Surrogate-model predictions

Formula; Method; Work of separation per unit area [J m-2]
film of tetragonal Fe2B (211) on cubic TiN (100); estimated r2SCAN+rVV10; 2.26